Compound & Theory & Remark & Valence band discontinuity ΔE_v (positive if higher in the film) [eV] \\
\hline
Cmc21 BaMgF4(010) on P-3m1 Nd2O3(01-11), fit 2 & ML-r2SCAN+rVV10 with HSE06 band edges & 4f levels left out & -3.98 \\
Fm-3m ThO2(111) on P4mm BaTiO3(210) & ML-r2SCAN+rVV10 with HSE06 band edges & - & -0.57 \\
RbSmO₂(0001)/K₂O(110) heterojunction & ML-r2SCAN+rVV10 with HSE06 band edges & 4f levels left out & -0.02 \\
hexagonal BN(0001)/AgTaF₆(001) heterojunction & ML-r2SCAN+rVV10 with HSE06 band edges & - & 1.22 \\
LiTa₃O₈(110)/TaRuSb(110) heterojunction & ML-r2SCAN+rVV10 with HSE06 band edges & - & -3.99 \\
SnSe₂(0001)/rhombohedral LaAlO₃(01-12) heterojunction & ML-r2SCAN+rVV10 with HSE06 band edges & - & 0.19 \\
C2/m In2Ge2O7(110) on F-43m YPtSb(100) & ML-r2SCAN+rVV10 with HSE06 band edges & - & -4.04 \\
Fm-3m BaO(100) on I-42d CdSnP2(100) & ML-r2SCAN+rVV10 with HSE06 band edges & - & -1.40 \\
InSb(100)/Y₂SiO₅(10-1) heterojunction & ML-r2SCAN+rVV10 with HSE06 band edges & - & 4.16 \\
BaZrN₂(001)/Cu₂WS₄(001) heterojunction & ML-r2SCAN+rVV10 with HSE06 band edges & - & 1.50 \\
rhombohedral InSe(0001)/RhF₃(01-12) heterojunction & ML-r2SCAN+rVV10 with HSE06 band edges & - & 1.73 \\
Na₂S(110)/Bi₂MoO₆(100) heterojunction & ML-r2SCAN+rVV10 with HSE06 band edges & - & 0.94 \\
BeO(11-20)/Si(110) heterojunction, coincidence cell 2 & ML-r2SCAN+rVV10 with HSE06 band edges & - & -4.65 \\
R-3m RbHoSe2(0001) on Pmn21 Cu2MgSiS4(010) & ML-r2SCAN+rVV10 with HSE06 band edges & 4f levels left out & 2.91 \\
P41212 SiO2(100) on Fm-3m PbTe(100) & ML-r2SCAN+rVV10 with HSE06 band edges & - & -3.62 \\
F-43m NbRuSb(110) on R-3m KSmS2(0001) & ML-r2SCAN+rVV10 with HSE06 band edges & 4f levels left out & -0.18 \\
P4/mmm K2PdCl4(100) on P42/mnm MgTa2O6(100) & ML-r2SCAN+rVV10 with HSE06 band edges & - & 2.73 \\
HfPdSn(110)/BiInO₃(010) heterojunction & ML-r2SCAN+rVV10 with HSE06 band edges & - & 2.30 \\
CuBSe₂(101)/SrTiO₃(110) heterojunction, coincidence cell 2 & ML-r2SCAN+rVV10 with HSE06 band edges & - & 2.56 \\
ZnSiO₃(110)/CuInS₂(101) heterojunction & ML-r2SCAN+rVV10 with HSE06 band edges & - & -3.02 \\
AlF₃(01-12)/BAs(110) heterojunction, coincidence cell 2 & ML-r2SCAN+rVV10 with HSE06 band edges & - & -7.01 \\
MgSc₂S₄(110)/Ga₂AsP(100) [zincblende (110)] heterojunction & ML-r2SCAN+rVV10 with HSE06 band edges & - & -1.72 \\
Ta₃N₅(001)/Li₂CeN₂(0001) heterojunction & ML-r2SCAN+rVV10 with HSE06 band edges & - & 0.12 \\
ferroelectric orthorhombic HfO₂(100)/4H SiC(11-20) heterojunction & ML-r2SCAN+rVV10 with HSE06 band edges & - & -2.61 \\